Predictions of a model fitted to DFT for known or invented materials (not first-principles results):

- Sr(111) on top of β-silicon nitride-structured Si$_{3}$N$_{4}$(10$\bar{1}$0): ML-r2SCAN+rVV10 (remark: this method failed a lab check) work of separation W$_{sep}$ 2.42 J m-2
- Co(0001) on top of YVO$_{4}$(100): ML-r2SCAN+rVV10 (remark: this method failed a lab check) work of separation W$_{sep}$ 0.95 J m-2
- Cu(111) on top of Ti-terminated TiB$_{2}$(0001): ML-r2SCAN+rVV10 (remark: this method failed a lab check) work of separation W$_{sep}$ 4.41 J m-2
- Rh(111) on top of rock salt-structured TaN(001): ML-r2SCAN+rVV10 (remark: this method failed a lab check) work of separation W$_{sep}$ 4.30 J m-2
- Cr(110) on RuO2(100) (rutile structure): ML-r2SCAN+rVV10 (remark: this method failed a lab check) work of separation W$_{sep}$ 4.37 J m-2
- Fe(110) on LiTaO3(11−20) (lithium niobate structure): ML-r2SCAN+rVV10 (remark: this method failed a lab check) work of separation W$_{sep}$ 1.90 J m-2
- In(101) on top of N-terminated Ti$_{3}$AlN(001): ML-r2SCAN+rVV10 (remark: this method failed a lab check) work of separation W$_{sep}$ 1.58 J m-2
- Cd(0001) on top of TiSi-terminated Ti$_{5}$Si$_{3}$(0001): ML-r2SCAN+rVV10 (remark: this method failed a lab check) work of separation W$_{sep}$ 1.77 J m-2
- Re(0001) on top of corundum-structured In$_{2}$O$_{3}$(11$\bar{2}$0): ML-r2SCAN+rVV10 (remark: this method failed a lab check) work of separation W$_{sep}$ 2.44 J m-2
- RuAl(110) on top of Pt-terminated PtCoO$_{2}$(0001): ML-r2SCAN+rVV10 (remark: this method failed a lab check) work of separation W$_{sep}$ 5.61 J m-2
- Al(111) on top of Pd$_{2}$Si(10$\bar{1}$1): ML-r2SCAN+rVV10 (remark: this method failed a lab check) work of separation W$_{sep}$ 2.45 J m-2
- Zr(0001) on top of CaMoO$_{4}$(112): ML-r2SCAN+rVV10 (remark: this method failed a lab check) work of separation W$_{sep}$ 2.97 J m-2
- Au(001) on Ti2N(110) (anti-rutile structure): ML-r2SCAN+rVV10 (remark: this method failed a lab check) work of separation W$_{sep}$ 3.49 J m-2
- Au(001) on top of RuB$_{2}$(210): ML-r2SCAN+rVV10 (remark: this method failed a lab check) work of separation W$_{sep}$ 2.70 J m-2
- CuAu(101) on Pd2Si(0001) (Fe2P structure): ML-r2SCAN+rVV10 (remark: this method failed a lab check) work of separation W$_{sep}$ 2.59 J m-2
- Na(110) on top of corundum-structured In$_{2}$O$_{3}$(0001): ML-r2SCAN+rVV10 (remark: this method failed a lab check) work of separation W$_{sep}$ 1.72 J m-2
- Al$_{3}$Sc(111) on top of Mo$_{5}$Si$_{3}$(101): ML-r2SCAN+rVV10 (remark: this method failed a lab check) work of separation W$_{sep}$ 3.29 J m-2
- Al(001) on B-ended VB2(0001) (aluminium diboride structure): ML-r2SCAN+rVV10 (remark: this method failed a lab check) work of separation W$_{sep}$ 2.95 J m-2
- Pd(111) on top of Nb$_{2}$C(0001): ML-r2SCAN+rVV10 (remark: this method failed a lab check) work of separation W$_{sep}$ 5.41 J m-2
- Cu(111) on top of YTaO$_{4}$($\bar{1}$11): ML-r2SCAN+rVV10 (remark: this method failed a lab check) work of separation W$_{sep}$ 0.81 J m-2
- Sn(100) on Ta3N5(110) (pseudobrookite structure): ML-r2SCAN+rVV10 (remark: this method failed a lab check) work of separation W$_{sep}$ 0.80 J m-2
- TiAl(101) on top of MgGa$_{2}$O$_{4}$(001): ML-r2SCAN+rVV10 (remark: this method failed a lab check) work of separation W$_{sep}$ 1.31 J m-2
- Ga(010) on top of Al-terminated Ti$_{2}$AlC(0001): ML-r2SCAN+rVV10 (remark: this method failed a lab check) work of separation W$_{sep}$ 2.06 J m-2
- AgMg(110) on top of ZnO(10$\bar{1}$0): ML-r2SCAN+rVV10 (remark: this method failed a lab check) work of separation W$_{sep}$ 1.60 J m-2
- Cu(111) on Hf-ended SrHfO3(101) (orthorhombic perovskite structure): ML-r2SCAN+rVV10 (remark: this method failed a lab check) work of separation W$_{sep}$ 1.23 J m-2
- Au(001) on top of Ti$_{2}$N(111): ML-r2SCAN+rVV10 (remark: this method failed a lab check) work of separation W$_{sep}$ 2.93 J m-2
- Sr(111) on top of CaMoO$_{4}$(001): ML-r2SCAN+rVV10 (remark: this method failed a lab check) work of separation W$_{sep}$ 1.29 J m-2
- W(110) on CoSi2(110) (fluorite structure): ML-r2SCAN+rVV10 (remark: this method failed a lab check) work of separation W$_{sep}$ 4.88 J m-2
- Rh(111) on top of Ta$_{2}$C(01$\bar{1}$2): ML-r2SCAN+rVV10 (remark: this method failed a lab check) work of separation W$_{sep}$ 4.76 J m-2
- Mg(0001) on top of corundum-structured Ga$_{2}$O$_{3}$(0001): ML-r2SCAN+rVV10 (remark: this method failed a lab check) work of separation W$_{sep}$ 1.72 J m-2
- Pt(001) on VN(110) (rock salt structure): ML-r2SCAN+rVV10 (remark: this method failed a lab check) work of separation W$_{sep}$ 3.66 J m-2
- Na(110) on top of TiAl-terminated Ti$_{3}$AlC(111): ML-r2SCAN+rVV10 (remark: this method failed a lab check) work of separation W$_{sep}$ 1.35 J m-2